formula	theory	remark	electron barrier from the first layer into the second [eV]
In0.8125Ga0.1875As/In0.5625Al0.4375As on InAs(001)	ML-HSE06+SOC	this method failed a lab check	0.54
InₓGa₁₋ₓP (x = 0.6875)/Al₀.₅Ga₀.₅As₀.₃₇₅Sb₀.₆₂₅ interface on a (001) In₀.₃₇₅Ga₀.₆₂₅As substrate	ML-HSE06+SOC	this method failed a lab check	0.56